compound; functional; remark; VBO (first layer − the second layer) [eV]
In0.0625Al0.5625Ga0.375As/In0.3125Ga0.6875P on GaAs(001); ML-HSE06 + SOC; this method failed a lab check; 0.13
GaAs0.1875P0.8125/Ge on GaP(001); ML-HSE06 + SOC; this method failed a lab check; -1.14
In0.25Ga0.75As0.0625P0.9375/In0.25Al0.75As0.1875P0.8125 heterojunction grown on Al0.75Ga0.25As(110); ML-HSE06 + SOC; this method failed a lab check; 0.35
GaAs0.6875Sb0.3125/In0.375Al0.5625Ga0.0625As heterojunction grown on GaAs(001); ML-HSE06 + SOC; this method failed a lab check; 0.65
GaAs/ZnS0.0625Te0.9375 on CdTe(001); ML-HSE06 + SOC; this method failed a lab check; 0.46
In0.6875Al0.3125P/MgS0.5Te0.5 heterojunction grown on InP(001); ML-HSE06 + SOC; this method failed a lab check; 0.31
In0.5625Ga0.4375P/AlAs0.5625P0.4375 heterojunction grown on Ge(110); ML-HSE06 + SOC; this method failed a lab check; 0.28
CdTe/Hg0.3125Mg0.6875S0.0625Se0.125Te0.8125 heterojunction grown on CdTe(001); ML-HSE06 + SOC; this method failed a lab check; 0.25
AlAs0.875P0.125/In0.375Al0.3125Ga0.3125As heterojunction grown on GaAs(001); ML-HSE06 + SOC; this method failed a lab check; -0.59
Zn0.9375Mg0.0625S/Hg0.125Mg0.875S heterojunction grown on GaAs(001); ML-HSE06 + SOC; this method failed a lab check; 0.68
ZnSe/Hg0.25Cd0.125Mg0.625S heterojunction grown on Ge(110); ML-HSE06 + SOC; this method failed a lab check; 0.81
In0.375Ga0.625As/In0.75Ga0.25P heterojunction grown on GaP(001); ML-HSE06 + SOC; this method failed a lab check; 0.56
In0.75Ga0.25As/In0.25Al0.6875Ga0.0625As0.9375P0.0625 on GaSb(001); ML-HSE06 + SOC; this method failed a lab check; 0.17
MgSe/GaAs on In0.0625Ga0.9375As(001); ML-HSE06 + SOC; this method failed a lab check; -1.78
Si0.03125Ge0.96875/Si0.0625Ge0.9375 heterojunction grown on In0.75Al0.25As(001); ML-HSE06 + SOC; this method failed a lab check; 0.02
In0.125Ga0.875As0.625Sb0.375/In0.125Al0.875P heterojunction grown on In0.5Ga0.5As(001); ML-HSE06 + SOC; this method failed a lab check; 0.98
GaAs0.75Sb0.25/GaAs heterojunction grown on GaAs(001); ML-HSE06 + SOC; this method failed a lab check; 0.39
AlAs0.375P0.625/In0.75Al0.25P heterojunction grown on AlP(001); ML-HSE06 + SOC; this method failed a lab check; -0.41
In0.0625Al0.9375P/In0.5Ga0.5As heterojunction grown on GaAs(110); ML-HSE06 + SOC; this method failed a lab check; -1.11
In0.125Ga0.875N/In0.1875Ga0.8125N heterojunction grown on Al0.875Ga0.125N(0001); ML-HSE06 + SOC; this method failed a lab check; -0.09
In0.5Ga0.5P/In0.4375Al0.25Ga0.3125P heterojunction grown on Sn(110); ML-HSE06 + SOC; this method failed a lab check; 0.09
GaSb/Al0.125Ga0.875As0.375Sb0.625 on In0.3125Al0.6875Sb(001); ML-HSE06 + SOC; this method failed a lab check; 0.06
AlAs0.375Sb0.625/Al0.9375Ga0.0625Sb heterojunction grown on In0.375Al0.625As(001); ML-HSE06 + SOC; this method failed a lab check; -0.38
Al0.0625Ga0.9375As/GaAs0.6875P0.3125 heterojunction grown on InP(001); ML-HSE06 + SOC; this method failed a lab check; 0.02
Al0.625Ga0.375As0.5Sb0.5/InAs0.375P0.625 heterojunction grown on InP(001); ML-HSE06 + SOC; this method failed a lab check; 0.33
In0.5Al0.0625Ga0.4375As/InN heterojunction grown on InP(001); ML-HSE06 + SOC; this method failed a lab check; 0.08
Si/Al0.5Ga0.5As0.875P0.125 on Ge(110); ML-HSE06 + SOC; this method failed a lab check; 0.25
Al0.0625Ga0.9375As/AlAs0.6875P0.3125 heterojunction grown on GaAs(001); ML-HSE06 + SOC; this method failed a lab check; 0.66
In0.3125Al0.3125Ga0.375N/GaN heterojunction grown on GaN(0001); ML-HSE06 + SOC; this method failed a lab check; 0.15
In0.5Al0.5As/In0.875Al0.125As heterojunction grown on InP(001); ML-HSE06 + SOC; this method failed a lab check; -0.31
Si0.75Ge0.25/Si0.71875Ge0.28125 on Si(001); ML-HSE06 + SOC; this method failed a lab check; -0.03
InAs/In0.625Ga0.375As heterojunction grown on AlSb(001); ML-HSE06 + SOC; this method failed a lab check; -0.14